Crystal; Space group; Method; Remark; Estimated VBM–CBM gap [eV]
Pm2LaSi4; Immm, No. 71; ML-hybrid DFT (HSE06); 4f levels left out; 0.00
Rb4Mg2P4WO17; P21/c, No. 14; ML-hybrid DFT (HSE06); -; 4.48